Approximate values from a learned model for possibly hypothetical materials.

When a (10-2) slab of Bi1 Ga7 O14 Sn1 in P2_1, monoclinic is calculated with ML-r2SCAN meta-GGA, the E_vac − E_VBM is 6.9 eV. We ran ML-r2SCAN+rVV10 with HSE06 band edges on the hexagonal ZnO (11-20)/loellingite FeAs2 (010) interface and found that its ΔEv (ZnO relative to FeAs2) is -1.5 eV. When interstitial Sr (Sr_i) diffusion in O1 Sr1 in Fm-3m, cubic (ion charge: 2, path: the easiest) is calculated with ML-r2SCAN on a learned potential's paths, the Em is 0.6 eV. We ran ML-HSE06 hybrid DFT on the (11-20) surface of La3FeInS7 in P63 (from the bulk band edges) and found that its E_vac − E_VBM is 4.4 eV. We ran ML-r2SCAN+rVV10 on BL (IO)2SO4 (remark: this method failed a lab check) and found that its W_sep is 0.27 J m⁻². We ran ML-r2SCAN with HSE06 band edges on a Ti3Au/AlN (000-1) stack (remark: this method failed a lab check) and found that its electron barrier height is 1.3 eV. We ran ML-r2SCAN with HSE06's shift on amorphous H oxynitride with 25% N (remark: a learned potential made the glass; this method failed a lab check) and found that its predicted optical gap E_opt from Tauc extrapolation is 5.6 eV. When a bcc Cr (100) contact to orthorhombic P (010) is calculated with ML-r2SCAN+rVV10 with HSE06 band edges (remark: this method failed a lab check), the electron barrier height is 0.4 eV. When the InN/ZnO heterojunction on GaN(0001) is calculated with ML-HSE06 with spin–orbit coupling (remark: this method failed a lab check), the ΔEc (ZnO relative to InN) is 1.0 eV. When amorphous Hf50Al28P22 oxide is calculated with ML-r2SCAN meta-GGA (remark: a learned potential made the glass), the DC dielectric constant is 11. When a (111) slab of Fe8 O32 P7 V1 in P1, triclinic is calculated with ML-r2SCAN+U, the surface energy per unit area is 0.6 J m⁻². We ran ML-r2SCAN meta-GGA on a (001) slab of Al7 P1 Y12 in I4/mcm, tetragonal and found that its surface energy per unit area is 1.1 J m⁻². We ran ML-r2SCAN+rVV10 with HSE06 band edges on the MoSSe monolayer (Se side down)/TaN (100) interface (remark: this method failed a lab check) and found that its electron barrier height is 0.5 eV. We ran ML-r2SCAN meta-GGA on Mo at infinite dilution in Ir in Fm-3m, cubic and found that its heat of solution with respect to the pure elemental solute is -1.2 eV. When a (10-10) slab of F1 Na2 in P-3m1, trigonal is calculated with ML-r2SCAN meta-GGA, the surface energy per unit area is 0.3 J m⁻². We ran ML-r2SCAN meta-GGA on Cu3 Hg1 Zr2 in P4mm, tetragonal and found that its compression modulus is 128 GPa.